# Predictions of a model fitted to DFT for materials that may not exist

compound & space group & system & functional & remark & result \\
\hline
Sr$_{2}$Al$_{2}$GeO$_{7}$ & P2$_{1}$ & temp. 300 K & ML-r²SCAN & - & lattice thermal conductivity at a grain size of 100 nm 2.3 W m-1 K-1 \\
Ta$_{2}$BeAs$_{2}$S$_{2}$O$_{15}$ & P4$_{1}$2$_{1}$2 & - & ML-r²SCAN with spin–orbit coupling & - & r²SCAN bandgap including SOC 4.0 eV \\
Ba(110)/Al-terminated aluminium diboride-structured AlB$_{2}$(0001) interface & - & - & ML-r²SCAN+rVV10 & this method failed a lab check & adhesion energy W$_{ad}$ (capped at twice the metal's surface energy) 0.8 J m-2 \\
MnAl2BO3 & P1 & - & ML-r²SCAN & - & predicted minimum direct band gap 0.8 eV \\